The numbers that follow are not calculations or measurements: all are machine-learned estimates of what the specified method would give. Some random noise has been added.

Applied to the complex formed by the Al interstitial and a Se-on-O substitution in bixbyite indium oxide (Ia$\bar{3}$, #206), ML-estimated HSE gives the binding energy (positive if they attract) (between neutral defects) as -0.10 eV.
For a system consisting of the Mo(110)/X1 oxyorthosilicate-structured La2SiO5(-101) interface after the addition of phosphorus at a coverage of 0.43 ML (remark: not checked against measurements), the ML-estimated r²SCAN work of separation after relaxation is 0.1 J m-2.
The ML-estimated r²SCAN result for the relaxed work of separation (cost per unit area of detaching the film, with the impurity on the more favourable face) of an interface holding 1.2e15 fluorine atoms per square centimetre between Co(0001) and In2O3(01-12) (corundum type) (remark: not checked against measurements) is about 0.43 J m-2.
The ML-estimated r²SCAN functional places the segregation energy (negative when the best interface site is more stable than a site inside the semiconductor) for sulfur substituting for Si at the ScB2/Si(100) interface (remark: an idealized interface) at about -3.3 eV.
Based on ML-estimated HSE, the binding energy (positive if they attract) (between neutral defects) for a vacancy of O next to Pd on Zr's site in HfZrO4 (Pc, an ordered alloy) is estimated at about 5.0 eV.
The value we adopt for the ML-estimated HSE total neutral-cluster binding energy of the NTe3V cluster in Si is 10.94 eV.
For a system consisting of a N atom occupying a C lattice site adjacent to Mn in an interstitial position in 4H-SiC, the ML-estimated HSE complex binding energy for neutral defects (> 0 is attractive) is about 1.43 eV.
What does ML-estimated HSE give for the binding energy (energy cost of separating the pair) for neutral defects of the Nb_Al–Se_O pair in theta-alumina? about -1.1 eV.
What does ML-estimated r2SCAN+rVV10 give for the film-substrate work of separation (including relaxation, with the impurity remaining on the surface where it is more stable) of Ag(111) deposited over 0.47 ML of sulfur on B-type pentoxide-structured Ta2O5(100) (remark: this method failed a lab check: a work of adhesion's change between two substrates)? about 0.3 J m-2.
Note on a C–Hf defect pair (C_i–Hf_Zr) in zircon-type ZrSiO4: association energy (neutral pair from neutral constituents, > 0 is attractive) with ML-estimated HSE is about 0.50 eV.
Note that the ML-estimated HSE binding energy (positive if they attract) (between neutral defects) for N on Ge's site next to O on Ge's site in diamond-cubic Ge (Fd-3m) is about 1.9 eV.
The ML-estimated r2SCAN+rVV10 value of the relaxed separation work (lower of the values for leaving the impurity on the film or on the substrate) for W(110) on anti-CdI2-structured Ta2C(01-11) with 5.7e14 boron atoms per square centimetre where the two meet (remark: this method has passed no lab check, and failed one on pairs that react) is 5.1 J m-2.
This section concerns the RuAl(110)/Hf-terminated orthorhombic perovskite-structured SrHfO3(101) junction incorporating nitrogen at 0.70 monolayer coverage (remark: not checked against measurements), whose work of separation (relaxed, with the impurity staying on whichever surface gives the lower energy) in ML-estimated r²SCAN is about 0.8 J m-2.
ML-estimated r2SCAN+rVV10 predicts the relaxed film-substrate work of separation for the Pb(001)-on-Fe2P-structured Pd2Si(10-11) interface carrying chlorine at a dose of 8.2e14 cm^-2 (remark: this method has passed no lab check, and failed one on pairs that react) to be 0.91 J m-2.
The predicted Eb (neutral defects, > 0 is attractive) for a calcium–fluorine defect pair (Ca_Al–F_i) in θ-alumina (C2/m), using ML-estimated HSE, is 1.2 eV.
Turning to Pd(111) in contact with HfO2(110) (polar orthorhombic hafnia type) across an interface containing 4.1e14 atoms/cm² of hydrogen (remark: not checked against measurements), the ML-estimated r²SCAN relaxed separation work amounts to 1.1 J m-2.
ML-estimated r²SCAN predicts the minimum segregation energy (interface minus semiconductor interior, at the most favourable site) for the carbon-on-Si substitution at the junction of Rh2Sb and Si(110) (remark: an idealized interface) to be 0.0 eV.
